Surrogate-model predictions

| compound | theory | remark | result |
|---|---|---|---|
| film of hexagonal Zr5Al3C(10-10) on cubic RbF(100) | ML-estimated r2SCAN+rVV10 | this method failed a lab check: work of separation | work of interfacial separation 0.59 J/m2 |
| interface between Pb(111) and RuSi(110) | ML-estimated r2SCAN+rVV10 | this method has passed no lab check, and failed one on pairs that react | work of separation (WoS) 1.52 J/m2 |
| film of InSe(0001) (P-6m2) on cubic SrF2(111) | ML-estimated r2SCAN+rVV10 | - | work of interfacial separation 0.3 J/m2 |
| film of trigonal IrGe4(0001) on cubic Cr3Si(100) | ML-estimated r2SCAN+rVV10 | - | work of interfacial separation 3.86 J/m2 |
| interface between Pt(001) and TiC(110) | ML-estimated r2SCAN+rVV10 | this method has passed no lab check, and failed one on pairs that react | work of separation (WoS) 4.94 J/m2 |
| film of hexagonal Nb2GaC(0001) on tetragonal In(101) | ML-estimated r2SCAN+rVV10 | - | work of interfacial separation 3.22 J/m2 |
| Fm-3m Ag(111) on P-6m2 MoC(10-11) | ML-estimated r2SCAN+rVV10 | - | work of interfacial separation 2.42 J/m2 |
| film of cubic Ir(110) on tetragonal Ba2ZrO4(110) | ML-estimated r2SCAN+rVV10 | this method failed a lab check: work of separation | work of interfacial separation 1.79 J/m2 |
| film of cubic ZrIr3(100) on monoclinic ZnAs2(100) | ML-estimated r2SCAN+rVV10 | this method failed a lab check: work of separation | work of interfacial separation 2.89 J/m2 |
| film of cubic PtSn2(111) on hexagonal Zn(0001) | ML-estimated r2SCAN+rVV10 | - | work of interfacial separation 1.12 J/m2 |
| interface between Pb(111) and ZnO(10−10) | ML-estimated r2SCAN+rVV10 | this method failed a lab check: a work of adhesion's change between two substrates | work of separation (WoS) 0.77 J/m2 |
| interface between Ni(111) and Li2SiO3(100) | ML-estimated r2SCAN+rVV10 | this method failed a lab check: a work of adhesion's change between two substrates | work of separation (WoS) 0.63 J/m2 |
| film of tetragonal Y2BiO2(101) on TaN(10-10) (P-6m2) | ML-estimated r2SCAN+rVV10 | - | work of interfacial separation 1.09 J/m2 |
| interface between Ta(110) and NbC(110) | ML-estimated r2SCAN+rVV10 | this method has passed no lab check, and failed one on pairs that react | work of separation (WoS) 5.17 J/m2 |
| film of hexagonal GaN(11-20) on orthorhombic CaSnO3(100) | ML-estimated r2SCAN+rVV10 | - | work of interfacial separation 1.77 J/m2 |
| film of cubic TbAs(100) on cubic ThRh3(111) | ML-estimated r2SCAN+rVV10 | - | work of interfacial separation 2.48 J/m2 |
| film of orthorhombic BaPdS2(010) on monoclinic ScAl3N4(010) [wurtzite (11-20)] | ML-estimated r2SCAN+rVV10 | - | work of interfacial separation 0.83 J/m2 |
| P63/mmc Ti2InN(0001) on R-3m RbYS2(0001) | ML-estimated r2SCAN+rVV10 | this method failed a lab check: work of separation | work of interfacial separation 0.29 J/m2 |
| film of cubic Pd(100) on rhombohedral HgIn(01-12) | ML-estimated r2SCAN+rVV10 | - | work of interfacial separation 3.18 J/m2 |
| film of hexagonal ZrTe(10-11) on cubic Al(111) | ML-estimated r2SCAN+rVV10 | - | work of interfacial separation 2.1 J/m2 |
| film of hexagonal Hf(10-11) on cubic MgPd(110) | ML-estimated r2SCAN+rVV10 | - | work of interfacial separation 3.09 J/m2 |
| film of monoclinic MoO2(100) on orthorhombic IrGe(011) | ML-estimated r2SCAN+rVV10 | - | work of interfacial separation 1.11 J/m2 |
| film of W(100) (Im-3m) on cubic CoSi2(110) | ML-estimated r2SCAN+rVV10 | - | work of interfacial separation 4.86 J/m2 |
| film of orthorhombic NbB(111) on orthorhombic MoGe2(001) | ML-estimated r2SCAN+rVV10 | - | work of interfacial separation 3.72 J/m2 |
| interface between TiAl(101) and Mo2C(101) | ML-estimated r2SCAN+rVV10 | this method has passed no lab check, and failed one on pairs that react | work of separation (WoS) 4.27 J/m2 |
| Cmcm YGe(010) on Pnma NiSi(011) | ML-estimated r2SCAN+rVV10 | - | work of interfacial separation 2.41 J/m2 |
| film of tetragonal TeO2(101) on tetragonal MgSb2O6(001) | ML-estimated r2SCAN+rVV10 | - | work of interfacial separation 1.23 J/m2 |
| interface between Al(111) and InTaO4(010) | ML-estimated r2SCAN+rVV10 | this method failed a lab check: a work of adhesion's change between two substrates | work of separation (WoS) 1.74 J/m2 |
| film of cubic K2Te(110) on tetragonal InGaAs2(100) [zincblende (110)] | ML-estimated r2SCAN+rVV10 | - | work of interfacial separation 0.58 J/m2 |
| interface between Pb(001) and N-terminated tungsten carbide-structured TaN(0001) | ML-estimated r2SCAN+rVV10 | this method has passed no lab check, and failed one on pairs that react | work of separation (WoS) 1.55 J/m2 |
| Pm-3m NbIr3(100) on I-42d CaGeN2(001) | ML-estimated r2SCAN+rVV10 | this method failed a lab check: work of separation | work of interfacial separation 3.76 J/m2 |
| I4/mmm Mn2Au(001) on Pm-3m YAg(100) | ML-estimated r2SCAN+rVV10 | - | work of interfacial separation 2.87 J/m2 |